Surrogate-model predictions

Calculations on F on O's site next to interstitial vanadium (V, which isn't a vacancy) in HfO2 (Pca21) with ML-estimated HSE06 yield an E_b for Fermi level at the host's own trapped hole's level (positive means attraction) of -0.51 eV.